Compound	Space group	Case	Theory	Remark	Result
amorphous Si27.1Ba14.6O37.3N21	-	-	ML-DFT-r2SCAN	a learned potential made the glass	static dielectric constant 10.5
amorphous cobalt-boron-phosphorus (86 at.% Co, 4 at.% B and 10 at.% P)	-	-	ML-DFT-r2SCAN	a learned potential made the glass; the modulus is about 15% above a fully relaxed glass's	Young's modulus 158 GPa
CdZn2O3	Immm	carriers: electrons	ML-HSE06 with spin-orbit coupling where it matters, over all directions	-	mean electron effective mass 0.198 electron masses
amorphous Ta-Ti-O (cation ratio Ta:Ti = 68:32)	-	-	ML-r2SCAN+rVV10	a learned potential made the glass	Young's modulus 97 GPa